Right, the ML-estimated total thermal conductivity of cubic Ni2 O1 (Pn-3m, No. 224) is 21.9 W/(m K).
Nominal ML-estimated formation enthalpy of Cs2La2Y2O7: -3.25 eV/atom